Learned estimates of DFT results for known or invented materials

Li2Mg3NpS6 [C2/m], Li vacancy
functional: ML-HSE06
remark: further charges may be stable
(0/-1) CTL above the VBM: 0.3 eV

ThCl4 [I41/amd], Nb on Th's site
functional: ML-HSE06
remark: further charges may be stable
(0/-1) CTL above the VBM: 2.9 eV

CaGeO3 [Pm], Al on Ge's site
functional: ML-r2SCAN with HSE06 band edges
remark: further charges may be stable
(0/-1) CTL above the VBM: 1.0 eV

Ca3 Ga2 O6 [R-3c, rhombohedral], gallium self-interstitial
functional: ML-r2SCAN with HSE06 band edges
remark: further charges may be stable
(0/-1) CTL above the VBM: 4.3 eV

niobia (Nb2O5) [C2/m, monoclinic], chromium atom occupying a niobium lattice site
functional: ML-HSE06
remark: further charges may be stable
(0/-1) CTL above the VBM: 1.9 eV

yttrium gallium oxide Y4Ga2O9 [P21/c, monoclinic], yttrium self-interstitial
functional: ML-r2SCAN with HSE06 band edges
remark: further charges may be stable
(0/-1) CTL above the VBM: 4.9 eV

F1 Nd4 O16 Rb5 Si4 [I-4, tetragonal], oxygen on the fluorine site
functional: ML-r2SCAN with HSE06 band edges
remark: further charges may be stable; 4f levels left out
(0/-1) CTL above the VBM: 1.9 eV

barium titanium oxide Ba4Ti3O10 [Fmm2, orthorhombic], gallium atom occupying a titanium lattice site
functional: ML-r2SCAN with HSE06 band edges
remark: further charges may be stable
(0/-1) CTL above the VBM: 0.8 eV